Estimates, from a fitted model

Each compound, then its ML-estimated energy gap [electronvolts]
Ge0.98Ga0.02Se 1.2
Ag2Te2Se3 1.0
MgGe0.9P0.1N2 (Pna21) 4.1
BaTe0.55Se0.336Ti0.014S0.1 2.7
Cs4Ag0.4Bi0.6As3Se7 1.3
Cs0.1BaLi1.9SnS4 3.1
SnGe3Te3.2S0.8 0.60
Te2Sb2O9 3.8
PbBi2Te1.6Se2.4 0.24
Cu0.8Mn0.2O 1.4
O6CuCo2 0.9
Ba2Li3TaN4 2.5
Zr0.94Rh0.06S3 (P21/m) 1.8
Sr2Zn0.25Mg0.75Cu2S2O2 2.8
Ag0.97Tl0.03Cu2TaSe4 2.3
NiP4 (P-1) 0.38
Sc2Ga3Ag3Se9 1.7
Ag2ZnGeO2Se2 1.9
Na2Ca0.96Sr0.04V4O12 2.9
SrHo2Ti3O10 3.4
Al0.135Ga0.3285B0.0365In0.5P 2.0
RbHgAs3S6 2.1
NaCuAgTe2As 0.9
CsTeH3 3.6
Ba3Sm2(PSe4)4 2.2
Cd0.75In2.058Al0.042Ag0.2Te4 1.0
CsHg2Cl3 3.4
Pr2SrGeO6 4.6
Zn0.94Pd0.06Al4As4Se 2.1
GaAs0.94P0.06 1.5
LaNaTeS 2.8
Cs2MgSi3Se8 2.9